## Zr4IrRh3 (space group P1, No. 1)
ML-r2SCAN results
shear modulus: 42.7 GPa

## LaGe2Bi4Pd2 (space group I4/mcm, No. 140)
ML-r²SCAN+rVV10 results
shear modulus: 18.2 GPa

## InSn3Po2Pd16 (space group P4/mmm)
ML-r2SCAN results
shear modulus: 47.3 GPa

## Tl2MgSnTe4 (space group Pmmn, No. 59)
ML-r2SCAN results
shear modulus: 9.9 GPa